Estimated by a model fitted to DFT

cubic Sc2O3 (Ia-3), Cu on Sc's site next to a vacancy of O / ML-estimated HSE06 hybrid DFT / binding energy for (Cu_Sc-V_O)⁰ formed from Cu_Sc²⁻ + V_O²⁺ (positive means attraction) 2.29 eV
zincblende indium monophosphide, substitutional lithium impurity at the indium site neighboring a vacancy on the phosphorus sublattice (LiIn–VP) / surrogate HSE06 hybrid DFT / binding energy for (Li_In-V_P)⁺ formed from Li_In²⁻ + V_P³⁺ (positive means attraction) 2.23 eV